| Compound | Symmetry | Case | Theory | Remark | Result |
|---|---|---|---|---|---|
| RaLa<sub>2</sub>O<sub>4</sub> | Pnma, #62 | - | ML-DFT-r2SCAN | - | summed IR intensity ΣI_IR 6247 km/mol |
| non-crystalline FeTaBP (atomic ratio Fe:Ta:B:P = 24:10:18:48) | - | - | ML-DFT-r2SCAN | a learned potential made the glass | average bond distance 2.373 Å |
| Hf<sub>3</sub>MoN<sub>6</sub> | Ibca, #73 | - | ML-DFT-r2SCAN | - | cohesive energy of the solid 6.75 eV atom⁻¹ |
| Tl<sub>2</sub>BaMgCl<sub>6</sub> | R-3, #148 | - | ML-r²SCAN shifted to the HSE06 gap + SOC | - | theoretical maximum power conversion efficiency of a 0.5 μm thick solar cell from direct absorption 0.0 % |
| Ba2CuGe2O7 | P-421m | (201) surface | ML-DFT-r2SCAN | - | offset of occupied surface levels above the VB edge 0.224 eV |
| TlMn4Cl9 | I41/a | - | ML-r²SCAN+U+rVV10 | - | elastic tensor component C<sub>12</sub> 20 GPa |
| MgB<sub>2</sub>(10-11) on a MgH<sub>2</sub>(110) substrate | - | - | ML-r²SCAN+rVV10 | - | smallest cross-interface atomic separation 1.38 Å |
| Sn<sub>4</sub>SiC<sub>3</sub>O<sub>12</sub> | P3m1, #156 | - | ML-DFT-r2SCAN | - | E<sub>CB2</sub> − E<sub>CB1</sub> 0.06 eV |
| InP<sub>3</sub>S<sub>6</sub> | C2, #5 | - | ML-r²SCAN+rVV10 and r²SCAN | - | maximum shear piezoelectric coefficient d 72 pC/N |
| PdIn2TiO6 | R3 | - | ML-r²SCAN+U shifted to the HSE06 gap | - | ordinary-ray index of refraction at a wavelength of 589 nm 2.40 |
| RbC<sub>2</sub>PH<sub>6</sub>Se<sub>2</sub> | Cmc2<sub>1</sub>, #36 | - | ML-DFT-r2SCAN | - | rate of change of the band gap with pressure 19 meV/GPa |
| cubic GeTe(110)/InGaN<sub>2</sub>(010) [wurtzite (10-10)] interface, lattice match 2 | - | - | ML-r²SCAN+rVV10 with HSE06 band edges | - | electron barrier from InGaN<sub>2</sub> into GeTe 0.47 eV |